Machine-learning estimates, not calculations

Within surrogate HSE06, one Ga atom in place of a host Al atom and N on the O sublattice on neighbouring sites in theta-Al2O3 is found to have a pair binding energy (Ga_Al(0) + N_O(0) → Ga_Al–N_O(0)) of 0.05 eV.
Indium replacing a gallium atom next to a La_Ga substitution in β-Ga2O3 was studied in ML-predicted HSE06, where its complex binding energy for total charge 0 equals -0.01 eV.